Machine-learning estimates, not calculations

| crystal | theory | work of interfacial separation [J/m2] |
|---|---|---|
| Pnma HfSi(210) on Pm-3n W(100) | surrogate r2SCAN+rVV10 | 4.75 |